| Compound | Space group | System | Method | Remark | Result |
|---|---|---|---|---|---|
| SbO(VO4) | C2/c | - | ML-HSE06 | - | static k value 10.9 |
| CaWO4(112) covered by Ta(110) | - | - | ML-r²SCAN+rVV10 | this method failed a lab check | work of separation (WoS) 1.63 J m⁻² |
| monoclinic La2W3Si4 | P21/c | - | ML-r²SCAN | - | intraband plasma frequency 1.92 eV |
| ZnGaTiN3 | P21 | (012) surface | ML-r²SCAN | - | IP 5.25 eV |
| amorphous Ge91S9 oxide | - | - | ML-r²SCAN+rVV10 | a learned potential made the glass | formation energy -1.74 eV per atom |
| SiGe (Ge fraction 0.25)/SiGe (Ge fraction 0.71875), coherently strained to (001)-oriented Si | - | - | ML-HSE06 with spin–orbit coupling | this method failed a lab check | band offset VBM(Si0.75Ge0.25) − VBM(Si0.28125Ge0.71875) -0.49 eV |
| monoclinic RbSiH8C5N6 | Pc | - | ML-HSE06 | - | high-frequency dielectric constant ε_∞ 2.45 |
| triclinic Mn12Ge11O32(SnO4) | P1 | - | ML-HSE06 | - | estimated energy band gap 2.46 eV |
| Ba0.5Pb0.5SnO3/Ba0.5Sr0.5HfO3, coherently strained to (001)-oriented PrScO3 | - | - | an ML model of a dielectric-dependent hybrid with spin–orbit coupling | this method failed a lab check | band offset VBM(Ba0.5Pb0.5SnO3) − VBM(Ba0.5Sr0.5HfO3) 0.46 eV |
| Ge | Fm-3m | dilute Si solute | ML-r²SCAN | - | solution enthalpy referenced to the pure solute element 0.32 eV |
| trigonal LiCaFeN2 | P3m1 | - | ML-HSE06 | - | estimated energy band gap 2.19 eV |
| tetragonal ZnMn3In8O16 | P-4m2 | (001) surface plane | ML-r²SCAN+U | - | IP 5.11 eV |
| tetragonal Ni4Te | P-421c | (101) surface plane | ML-r²SCAN | - | electron work function 4.39 eV |
| orthorhombic NiMgHfO4 | Pnma | Mg-on-Hf antisite (Mg(Hf)) | ML-r²SCAN with HSE06 band edges | further charges may be stable | transition level ε(+/0) measured from the VBM 0.77 eV |
| amorphous Ti0.66Hf0.34O2 | - | - | ML-r²SCAN with HSE06's shift | a learned potential made the glass; this method failed a lab check | estimated Tauc gap 4.12 eV |
| amorphous Ti0.77Zr0.13Nb0.1O2.05 | - | - | ML-r²SCAN with HSE06's shift | a learned potential made the glass; this method failed a lab check | estimated Tauc gap 4.05 eV |
| tetragonal AgAl5O8 | P-42m | - | ML-r²SCAN+rVV10 | without LO-TO splitting | top zone-centre optical mode 908 cm^-1 |
| cubic Zr2CN | Fd-3m | - | ML-r²SCAN | without LO-TO splitting | top zone-centre optical mode 630 cm^-1 |
| NiCo2Mn3(AsO4)6 | P1 | - | ML-r²SCAN+U | - | average electron effective mass 1.63 m_e |
| Ti4O5(001)/4H SiC(10-10) | - | - | ML-r²SCAN+rVV10 with HSE06 band edges | this method failed a lab check | E_c − E_F at the interface 1.60 eV |
| cubic Rb2KRhH6 | Fm-3m | for T = 300 K | ML-r²SCAN | - | isotope-pure lattice thermal conductivity (LTC) 4.1 W m⁻¹ K⁻¹ |
| cubic Sc5Ga6Fe4Ir7 | Ia-3d | - | ML-r²SCAN | - | average linear thermal expansivity at T = 300 K 9.4 10⁻⁶/K |
| fcc elemental rhodium | - | isolated Zn solute atom | ML-r²SCAN | - | solution enthalpy referenced to the pure solute element -0.59 eV |
| tetragonal BaSrS2 | P4/mmm | - | ML-r²SCAN+rVV10 | - | effective mass of a hole (m*_h) 0.83 m_e |